ML estimates for materials that may not exist.

## amorphous Te0.37As0.2Al0.17Ga0.16S0.1
ML-r2SCAN+D3 results
remark: a learned potential made the glass
predicted gap without tail states: 1.5 eV

## Cs2BiInCl6 (space group P21/c)
ML-r2SCAN+rVV10 results
predicted band gap: 1.5 eV

## amorphous silicon boron oxynitride (B/(Si+B) = 0.3, N/(N+O) = 0.23)
ML-r2SCAN+rVV10 results
remark: a learned potential made the glass
density: 2.2 g/cm³

## SbAsSe3 (space group P21/c)
ML-HSE06 results
predicted band gap: 1.8 eV

## amorphous Ge0.66Sn0.26Al0.08O1.96
ML-r2SCAN+rVV10 results
remark: a learned potential made the glass
density: 4.5 g/cm³

## solid solution of lead in silver at a temperature of 800 K
ML-r2SCAN results
free energy of segregation to grain boundaries: -0.3 eV

## β-Ga2O3–β-Al1.5Ga0.5O3 heterointerface, coherently strained to (−201)-oriented β-Al1.5Ga0.5O3
an ML model of a dielectric-dependent hybrid + SOC results
remark: this method failed a lab check
electron barrier from the first layer into the second: 1.3 eV

## (100) NiAg6H2Pd surface (space group F-43m)
ML-r2SCAN results
surface energy: 1.0 J/m2

## P21212 Pd7Se4(010) on Fd-3m Si(111), fit 3
ML-r2SCAN+rVV10 results
remark: this method failed a lab check
work of separation: 2.8 J/m²

## amorphous Ga84Ta16 oxynitride with 28% N
an ML model of a learned potential results
density: 5.2 g/cm³

## Ca2(SnN2)F2 (space group C2/m), 300 K
ML-r2SCAN results
isotopically pure lattice thermal conductivity: 6 W/(m K)

## CaZnS2 (space group Fd-3m)
ML-r2SCAN+rVV10, without spin-orbit coupling, over all directions results
mean electron effective mass: 0.3 m_e

## La9InAl2 (space group P4/mmm)
ML-r2SCAN results
formation energy: -0.3 eV/atom

## Cs8RaTi2O9 (space group P1), Ti_Cs center, growth conditions most conducive to defect formation
ML-r2SCAN with HSE06 band edges results
remark: further charges may be stable
formation energy with Fermi level in mid gap: 1.4 eV

## amorphous C0.56Ga0.22H0.22 (mass density 1.889 g cm⁻³)
ML-r2SCAN+rVV10 results
remark: a learned potential made the glass
Young's modulus: 113 GPa

## MgZn3S4 (space group R-3m), neutral S vacancy, S-rich
ML-HSE06 results
formation energy: 3.3 eV

## Cs3Cd2PaS6 (space group C2/m)
ML-r2SCAN+rVV10 results
formation energy: -1.4 eV/atom

## (010) Sr7Li3C2 surface (space group Cmmm)
ML-PBEsol results
surface energy: 0.3 J/m2

## Y2Al14Zn7Ir4 (space group P4mm)
ML-r2SCAN results
formation energy: -0.5 eV/atom

## PtO2 (space group Pnnm), (100) surface, from the bulk band edges
ML-r2SCAN results
ionization energy: 7.5 eV

## C6H14N2 (space group P21/c)
ML-HSE06 results
predicted band gap: 5.9 eV

## HgIn2Te3I2 (space group R-3)
ML-r2SCAN+rVV10 results
formation energy: -0.4 eV/atom

## (213) Sn3Pd20P6 surface (space group Fm-3m)
ML-r2SCAN results
adsorption energy of H by r2SCAN: -0.4 eV

## amorphous S0.49Ge0.34Si0.17
ML-r2SCAN+D3 results
remark: a learned potential made the glass
formation energy: -0.3 eV/atom